According to ML-HSE06, RbTiVS4 (space group Cm) has a reflectance below the gap of 0.22. At the ML-HSE06 level, monoclinic ordered CdTe0.75S0.25 (space group P2/c, #13) shows a reflectance below the gap of 0.24.